Task: estimate the ML-r²SCAN shifted to the HSE06 gap result for AlSiP3 in Pnma.
Answer: birefringence at long wavelengths 0.071

Task: estimate the ML-r²SCAN+rVV10 shifted to the HSE06 gap result for C6H7NO3Te in Pca21.
Answer: birefringence at long wavelengths 0.232

Task: estimate the ML-r²SCAN+U shifted to the HSE06 gap result for B2(TiO3)3 in Pnma.
Answer: birefringence at long wavelengths 0.073

Task: estimate the ML-r²SCAN+rVV10 shifted to the HSE06 gap result for C3H16As2Cl2O8 in Cc.
Answer: birefringence at long wavelengths 0.046

Q: What does ML-r²SCAN+rVV10 shifted to the HSE06 gap give for Ag2AlBr5 in C2/c?
A: The birefringence at long wavelengths is 0.041.

Q: What does ML-r²SCAN shifted to the HSE06 gap give for GeS2 in I-42d?
A: The birefringence at long wavelengths is 0.045.

Task: estimate the ML-r²SCAN+rVV10 shifted to the HSE06 gap result for C14H12I2N2O in P-1.
Answer: birefringence at long wavelengths 0.50

Q: What does ML-r²SCAN+rVV10 shifted to the HSE06 gap give for Si16H20N10O4S2Zn in P-1?
A: The birefringence at long wavelengths is 0.091.

Q: What does ML-r²SCAN+U shifted to the HSE06 gap give for Nb7V8AsO32 in P1?
A: The birefringence at long wavelengths is 0.139.

Q: What does ML-r²SCAN shifted to the HSE06 gap give for Sr2ScPaN4 in P2/m?
A: The birefringence at long wavelengths is 0.148.

Q: What does ML-r²SCAN+rVV10 shifted to the HSE06 gap give for KLi2P in Pmmn?
A: The birefringence at long wavelengths is 0.119.

Q: What does ML-r²SCAN+rVV10 shifted to the HSE06 gap give for C38H30Sr2O2 in P-1?
A: The birefringence at long wavelengths is 0.50.

Q: What does ML-r²SCAN shifted to the HSE06 gap give for Ba2YHO3 in P4/nmm?
A: The birefringence at long wavelengths is 0.0212.

Q: What does ML-r²SCAN+rVV10 shifted to the HSE06 gap give for Cs2ReI2Cl4 in I4/mmm?
A: The birefringence at long wavelengths is 0.166.

Q: What does ML-r²SCAN+rVV10 shifted to the HSE06 gap give for BaAgScTe3 in Cmcm?
A: The birefringence at long wavelengths is 0.136.

Task: estimate the ML-r²SCAN+rVV10 shifted to the HSE06 gap result for K11Hg2Sb5 in P-1.
Answer: birefringence at long wavelengths 0.47

Task: estimate the ML-r²SCAN+U shifted to the HSE06 gap result for CrNb2O6 in C2/c.
Answer: birefringence at long wavelengths 0.167

Q: What does ML-r²SCAN+rVV10 shifted to the HSE06 gap give for Ba3Ga2Se6 in P-31c?
A: The birefringence at long wavelengths is 0.061.

Task: estimate the ML-r²SCAN+U shifted to the HSE06 gap result for Ba2NbF8 in I4/mmm.
Answer: birefringence at long wavelengths 0.0167

Task: estimate the ML-r²SCAN+U shifted to the HSE06 gap result for Ni3Sn2Te2PbO13 in Cmmm.
Answer: birefringence at long wavelengths 0.034

Q: What does ML-r²SCAN shifted to the HSE06 gap give for Tl4MoSe5 in I4?
A: The birefringence at long wavelengths is 0.236.

Q: What does ML-r²SCAN+rVV10 shifted to the HSE06 gap give for PtBr2 in C2/c?
A: The birefringence at long wavelengths is 0.38.

Q: What does ML-r²SCAN+U shifted to the HSE06 gap give for BaCaTiF7 in P21/c?
A: The birefringence at long wavelengths is 0.0177.

Q: What does ML-r²SCAN+U shifted to the HSE06 gap give for Cr4Fe2Se9 in P-3c1?
A: The birefringence at long wavelengths is 0.133.